formula & space group & system & theory & result \\
\hline
β-Ga2O3 (010)/HfPd3 interface & - & - & ML-DFT-r2SCAN & γ_int 1.1 J/m2 \\
Ir2Au & Pmmm & neutral Ir vacancy, Ir-rich & ML-DFT-r2SCAN & formation energy E_f 0.6 eV \\